Approximate values from a learned model for materials that may not exist:

ML-r2SCAN+rVV10 with HSE06 band edges predicts that a trigonal CaMg$_{2}$Sb$_{2}$(0001)/orthorhombic Zn$_{2}$SnO$_{4}$(101) [spinel (111)] heterostructure has a valence offset (film less substrate) of 3.09 eV. ML-r2SCAN+rVV10 with HSE06 band edges gives a cubic MgS(100)/tetragonal LuVO$_{4}$(110) heterostructure a valence offset (film less substrate) of 2.92 eV.